Estimated by a model fitted to DFT

Within ML-estimated r2SCAN+rVV10, an oP₁₀-CrB₄(101)/cubic LaN(100) stack (remark: this method failed a lab check: work of separation) is found to have a work of separation of 1.87 J/m^2. Within ML-estimated r2SCAN+rVV10, P-62m Pd2Si(10-10) on Pm-3m MgPd(110) is found to have a work of separation of 2.76 J/m^2. Within ML-estimated r2SCAN+rVV10, Im-3m Na(100) on Fm-3m LiI(100) (remark: this method failed a lab check: work of separation) is found to have a work of separation of 0.28 J/m^2. a face-centered cubic Al(100)/monoclinic Nb₂O₅(100) stack was studied in ML-estimated r2SCAN+rVV10 (remark: this method failed a lab check: work of separation), where its work of separation equals 1.15 J/m^2. Within ML-estimated r2SCAN+rVV10, a cubic YPd₃(110)/tetragonal SnO₂(110) stack (remark: this method failed a lab check: work of separation) is found to have a work of separation of 2.31 J/m^2. Within ML-estimated r2SCAN+rVV10, I4/mmm TiH2(101) on I4/mcm Hf2Ge(112) is found to have a work of separation of 2.5 J/m^2. Within ML-estimated r2SCAN+rVV10, a cubic Ba₃SnO(100)/hexagonal Ti(0001) stack is found to have a work of separation of 1.96 J/m^2. Within ML-estimated r2SCAN+rVV10, a hexagonal Y₅Ge₃(0001)/orthorhombic TiGe₂(010) stack is found to have a work of separation of 2.52 J/m^2. Pm-3m ZrIr3(100) on R-3m Al4C3(0001) was studied in ML-estimated r2SCAN+rVV10 (remark: this method failed a lab check: work of separation), where its work of separation equals 3.22 J/m^2. a cubic BaNbO₃(111)/hexagonal Ru(0001) stack was studied in ML-estimated r2SCAN+rVV10, where its work of separation equals 3.58 J/m^2. Within ML-estimated r2SCAN+rVV10, Pt(001)/Ti₅Si₃(101̄0) (remark: this method has passed no lab check, and failed one on pairs that react) is found to have a work of separation of 5.48 J/m^2. Within ML-estimated r2SCAN+rVV10, a cubic ZrB₁₂(100)/HfO₂(001) (Pbca) stack (remark: this method failed a lab check: work of separation) is found to have a work of separation of 2.44 J/m^2. P-3m1 ZrTe2(0001) on Pnma Pt2Ge3(100) was studied in ML-estimated r2SCAN+rVV10, where its work of separation equals 0.99 J/m^2. a tetragonal Ir₃Si(001)/cubic Rb₂TeCl₆(100) stack was studied in ML-estimated r2SCAN+rVV10 (remark: this method failed a lab check: work of separation), where its work of separation equals 0.44 J/m^2. a hexagonal Sr(101̄1)/orthorhombic LaAsTe(001) stack was studied in ML-estimated r2SCAN+rVV10 (remark: this method failed a lab check: work of separation), where its work of separation equals 1.44 J/m^2. a CrSi2-type NbGe₂(101̄0)/monoclinic Ga₂Se₃(010) stack was studied in ML-estimated r2SCAN+rVV10 (remark: this method failed a lab check: work of separation), where its work of separation equals 1.44 J/m^2. Fm-3m TbAs(100) on I4/mcm Zr2Ni(101) was studied in ML-estimated r2SCAN+rVV10, where its work of separation equals 2.38 J/m^2. Within ML-estimated r2SCAN+rVV10, a B2 SmRh(110)/bct In(110) stack is found to have a work of separation of 1.95 J/m^2. a tetragonal BaO₂(001)/tetragonal KN₃(001) stack was studied in ML-estimated r2SCAN+rVV10, where its work of separation equals 0.37 J/m^2. Within ML-estimated r2SCAN+rVV10, a FeB-type ZrGe(010)/tetragonal TaMoN(001) stack is found to have a work of separation of 1.73 J/m^2. a hexagonal BaAg₅(112̄1)/tetragonal ZnGa₂S₄(100) stack was studied in ML-estimated r2SCAN+rVV10 (remark: this method failed a lab check: work of separation), where its work of separation equals 0.98 J/m^2. Fd-3m LiGa(111) on P6/mmm YbSi2(10-11) was studied in ML-estimated r2SCAN+rVV10, where its work of separation equals 1.1 J/m^2. Within ML-estimated r2SCAN+rVV10, Fm-3m Al(100) on Pm-3m Pd3Sn(110) is found to have a work of separation of 3.96 J/m^2. a bcc Cr(100)/antifluorite Ir₂P(110) stack was studied in ML-estimated r2SCAN+rVV10, where its work of separation equals 4.03 J/m^2.